{"formula": "KGaUCl6", "sg": "P-31c", "xc": "ML-r2SCAN+U+rVV10", "mean electron mass [electron masses]": 36}
{"formula": "Li2HgSnBr6", "sg": "Immm", "xc": "ML-r2SCAN+rVV10", "mean electron mass [electron masses]": 0.55}
{"formula": "LiCaSnAs3", "sg": "C2/c", "xc": "ML-DFT-r2SCAN", "mean electron mass [electron masses]": 0.32}
{"formula": "CaCuPtO4", "sg": "C2/c", "xc": "ML-DFT-r2SCAN", "mean electron mass [electron masses]": 4.5}
{"formula": "C15H21NV3", "sg": "P21", "xc": "ML-r2SCAN+rVV10", "mean electron mass [electron masses]": 16.6}
{"formula": "C38H34Cl2P2Pd", "sg": "P-1", "xc": "ML-r2SCAN+rVV10", "mean electron mass [electron masses]": 10.3}
{"formula": "ordered S2I2.5Br0.5", "sg": "C2/c", "xc": "ML-r2SCAN+rVV10", "mean electron mass [electron masses]": 1.13}
{"formula": "MgMoF6", "sg": "R-3", "xc": "ML-r2SCAN+U", "mean electron mass [electron masses]": 25.5}
{"formula": "SrCaAl4O8", "sg": "P21", "xc": "ML-DFT-r2SCAN", "mean electron mass [electron masses]": 0.45}
{"formula": "Rb2NaBSb2", "sg": "C2/m", "xc": "ML-r2SCAN+rVV10", "mean electron mass [electron masses]": 0.86}
{"formula": "Li3Ca2MoO6", "sg": "Pna21", "xc": "ML-r2SCAN+U", "mean electron mass [electron masses]": 5.3}
{"formula": "Zn2Te15H18C5N2O12", "sg": "P21/c", "xc": "ML-r2SCAN+rVV10", "mean electron mass [electron masses]": 1.21}
{"formula": "Cs3LaBi2O6", "sg": "P-3m1", "xc": "ML-r2SCAN+rVV10", "mean electron mass [electron masses]": 1.20}
{"formula": "Ba2Hf3Sb4O18", "sg": "P21/c", "xc": "ML-DFT-r2SCAN", "mean electron mass [electron masses]": 0.52}
{"formula": "Ca3SbP", "sg": "C2/m", "xc": "ML-r2SCAN+rVV10", "mean electron mass [electron masses]": 0.81}
{"formula": "V2MoI6", "sg": "Imma", "xc": "ML-r2SCAN+rVV10", "mean electron mass [electron masses]": 2.34}